Neither calculated nor measured, every value below is a machine-learned model's estimate of what the named method would find. Some random noise has been added.

For the interface between Ni(111) and Ta-ended ε-TaN-type TaN(0001) containing C at an areal density of 2.9 nm^-2 (remark: not checked against measurements), ML-predicted r2SCAN gives the relaxed work of separation (impurity left on the energetically preferred surface) as 5.7 J/m².
Checked the ML-predicted r2SCAN+rVV10 impurity-modified work of separation for WSi2(110) (molybdenum disilicide structure) coated with Pb(001), with 5.0e14 atoms/cm² of H at the boundary (remark: this method has passed no lab check, and failed one on pairs that react) and got about 0.94 J/m2.
The ML-predicted r2SCAN+rVV10 prediction for the work of separation of TiC(110) (rock salt structure) coated with Co(0001), with 1.1e15 atoms/cm² of Mn at the boundary (remark: this method has passed no lab check, and failed one on pairs that react) is 3.9 J/m2.
What does ML-predicted r2SCAN give for the work of separation (relaxed separated slabs minus the joined interface, per unit area, with the impurity on its preferred side) of Pb(001) deposited over 8.4 Cr atoms per square nanometre on β-YF3-type YF3(001) (remark: not checked against measurements)? 0.4 J/m².
The relaxed separation work for Au(111) on C40-type TaSi2(10-11) with 6.3 atoms/nm² of B trapped beneath the film (remark: not checked against measurements), according to ML-predicted r2SCAN, is about 1.7 J/m².
In the ML-predicted r2SCAN description of the Os(0001)/β-YF3-type YF3(001) interface with F at an areal density of 6.9 nm^-2 (remark: not checked against measurements), the relaxed work of separation is 0.9 J/m².
According to ML-predicted r2SCAN+rVV10, the work of adhesion (energy per area to part the interface into relaxed surfaces, leaving the impurity where the energy is lower) for Sc(0001) on ζ-Fe2N-type W2C(111) with 1.29 ML of B trapped beneath the film (remark: this method has passed no lab check, and failed one on pairs that react) equals about 3.5 J/m2.
In the ML-predicted r2SCAN description of Pt(111) on AlF3(01-12) (rhombohedral trifluoride structure) with Ti at 0.90 monolayer coverage trapped beneath the film (remark: not checked against measurements), the relaxed separation work is 0.60 J/m2.
In the ML-predicted r2SCAN+rVV10 description of the Cu(001)/W2C(111) (ζ-Fe2N structure) interface after the addition of 12.2 N atoms per square nanometre (remark: this method has passed no lab check, and failed one on pairs that react), the relaxed work of adhesion is 2.3 J/m2.
If you need the relaxed separation work for Ti-ended Ti3AlC2(0001) (312 MAX structure) covered first with 11.3 atoms/nm² of Al and then with TiN(001) (remark: this method has passed no lab check, and failed one on pairs that react), ML-predicted r2SCAN+rVV10 gives 1.7 J/m².
ML-predicted r2SCAN puts the relaxed interfacial work of separation for the Co(0001)-on-VB(111) (CrB structure) interface carrying 0.71 ML of H (remark: not checked against measurements) at 3.0 J/m2.
